crystal & space group & method & formation energy [eV atom⁻¹] \\
\hline
Fr2NiF5 & P4/mmm, #123 & ML-r²SCAN+U & -2.53 \\